Estimated by a model fitted to DFT

Q: What does ML-r²SCAN+rVV10 give for an Imm2 Cu2GeTe3(010)/R-3m PdCoO2(0001) stack?
A: The work of interfacial separation is 2.51 J m⁻².

Task: estimate the ML-r²SCAN+rVV10 result for an I-42d CdSnAs2(110)/I-42m Cu2ZnSiTe4(110) stack.
Answer: work of interfacial separation 0.74 J m⁻²

Q: What does ML-r²SCAN+rVV10 give for Fm-3m Ni(111) on Pm-3m FeRh(100)?
A: The work of interfacial separation is 4.88 J m⁻².

Q: What does ML-r²SCAN+rVV10 give for a Pbcn W2C(010)/R-3c NdAlO3(10-11) stack (remark: this method failed a lab check: work of separation)?
A: The work of interfacial separation is 2.16 J m⁻².

Task: estimate the ML-r²SCAN+rVV10 result for a Pm-3m BaMoO3(111)/Fm-3m LaS(100) stack.
Answer: work of interfacial separation 1.48 J m⁻²

Task: estimate the ML-r²SCAN+rVV10 result for a R-3c Fe2O3(10-11)/Cmc2_1 Si2N2O(110) stack.
Answer: work of interfacial separation 2.42 J m⁻²

Task: estimate the ML-r²SCAN+rVV10 result for a F-43m InP(110)/I4/mcm BaTe2(101) stack.
Answer: work of interfacial separation 0.85 J m⁻²

Task: estimate the ML-r²SCAN+rVV10 result for CuPd(110) in contact with Sn-terminated 211 MAX-structured Zr2SnC(0001) (remark: this method has passed no lab check, and failed one on pairs that react).
Answer: work of separation (WoS) 3.16 J m⁻²

Q: What does ML-r²SCAN+rVV10 give for an Im-3m W(110)/R-3c TeO3(01-12) stack (remark: this method failed a lab check: work of separation)?
A: The work of interfacial separation is 6.68 J m⁻².

Q: What does ML-r²SCAN+rVV10 give for a Pbcn W2C(101)/P6_3/mmc K3Bi(10-10) stack (remark: this method failed a lab check: work of separation)?
A: The work of interfacial separation is 1.23 J m⁻².

Task: estimate the ML-r²SCAN+rVV10 result for a P6_3/mmc Pt2Si3(0001)/Pm-3m NdCd(110) stack.
Answer: work of interfacial separation 2.7 J m⁻²

Q: What does ML-r²SCAN+rVV10 give for P4/mmm TiAl(101) on R-3m RbPrSe2(0001) (remark: this method failed a lab check: work of separation)?
A: The work of interfacial separation is 0.4 J m⁻².

Q: What does ML-r²SCAN+rVV10 give for a R-3m CuRhO2(10-14)/R-3m CuInO2(01-12) stack?
A: The work of interfacial separation is 1.21 J m⁻².

Task: estimate the ML-r²SCAN+rVV10 result for a P6/mmm YGa2(10-11)/Cmcm ScGe2(010) stack.
Answer: work of interfacial separation 2.15 J m⁻²

Task: estimate the ML-r²SCAN+rVV10 result for Sr(001) on B-ended HfB2(0001) (aluminium diboride structure) (remark: this method has passed no lab check, and failed one on pairs that react).
Answer: work of separation (WoS) 2.97 J m⁻²

Q: What does ML-r²SCAN+rVV10 give for Pmc21 ScAlN2(010) [wurtzite (10-10)] on Pm-3m Ca3PN(110)?
A: The work of interfacial separation is 1.23 J m⁻².

Task: estimate the ML-r²SCAN+rVV10 result for C2/m HgCdO2(100) on F-43m SiC(110).
Answer: work of interfacial separation 2.4 J m⁻²

Task: estimate the ML-r²SCAN+rVV10 result for a Pnma ZrPtGe(101)/Fm-3m Ni(110) stack.
Answer: work of interfacial separation 3.72 J m⁻²

Q: What does ML-r²SCAN+rVV10 give for a P6_322 Ni3N(0001)/Pm-3m TmTl(111) stack?
A: The work of interfacial separation is 3.29 J m⁻².

Task: estimate the ML-r²SCAN+rVV10 result for Pnma HfSi(210) on R-3m PdCoO2(0001).
Answer: work of interfacial separation 4.95 J m⁻²

Q: What does ML-r²SCAN+rVV10 give for Pm-3m TmAu(110) on C2/m CuAl(10-1)?
A: The work of interfacial separation is 2.49 J m⁻².

Task: estimate the ML-r²SCAN+rVV10 result for a R-3m MoB2(01-12)/Fm-3m LiH(100) stack (remark: this method failed a lab check: work of separation).
Answer: work of interfacial separation 1.76 J m⁻²

Q: What does ML-r²SCAN+rVV10 give for a P6_222 NbSi2(10-10)/Fd-3m YNi2(100) stack?
A: The work of interfacial separation is 3.92 J m⁻².

Q: What does ML-r²SCAN+rVV10 give for an I4/mmm In(110)/Fm-3m Li3Sb(111) stack (remark: this method failed a lab check: work of separation)?
A: The work of interfacial separation is 0.68 J m⁻².